Surrogate-model predictions

ML-predicted r²SCAN predicts that Ti migration by the interstitial mechanism in WSe2 (space group P63/mmc) (bulk 2H, charge 0) has a migration barrier of 1.56 eV. surrogate HSE06 gives Lu migration by the interstitial mechanism in SnO (space group P4/nmm) (tetragonal, charge +3) a migration barrier of 1.14 eV. surrogate r²SCAN predicts that the gallium–vacancy pair moving on the carbon sublattice in diamond-cubic C (charge state +1) has a migration barrier of 9.41 eV. estimated r²SCAN predicts that Te migration by the vacancy mechanism in La2O3 (space group P-3m1) (hexagonal, on O's site, paired with a vacancy of O, charge 0) has a migration barrier of 3.04 eV. ML-predicted r²SCAN gives Li migration by the vacancy mechanism in Y2O3 (space group Ia-3) (bixbyite, on Y's site, paired with a vacancy of Y, charge -5) a migration barrier of 1.85 eV. ML-estimated HSE06 predicts that antimony diffusing interstitially in diamond-cubic Ge (charge state -1) has a migration barrier of 0.73 eV. surrogate HSE06 predicts that palladium diffusing interstitially in fluorite-type CaF2 (charge state 0) has a migration barrier of 1.05 eV. ML-estimated r²SCAN gives zirconium diffusing interstitially in cuprite Cu2O (charge state +4) a migration barrier of 1.04 eV. ML-estimated r²SCAN gives gallium diffusing interstitially in zinc-blende ZnTe (charge state +3) a migration barrier of 1 eV. ML-predicted r²SCAN predicts that zirconium diffusing interstitially in zinc-blende ZnS (charge state 0) has a migration barrier of 1.17 eV. surrogate r²SCAN gives the selenium–vacancy pair moving on the silver sublattice in fcc Ag a migration barrier of 0.54 eV. ML-predicted HSE06 gives chromium diffusing interstitially in β-Ga2O3 (charge state +2) a migration barrier of 0.72 eV. ML-estimated r²SCAN gives the arsenic–vacancy pair moving on the iridium sublattice in fcc Ir a migration barrier of 1.95 eV. ML-estimated r²SCAN gives gold diffusing interstitially in rhombohedral LaAlO3 (charge state +2) a migration barrier of 1.82 eV. ML-predicted HSE06 gives the germanium–vacancy pair moving on the cadmium sublattice in zinc-blende CdTe (charge state 0) a migration barrier of 1.79 eV. ML-estimated r²SCAN gives the gallium–vacancy pair moving on the silicon sublattice in fluorite-type NiSi2 a migration barrier of 1.67 eV.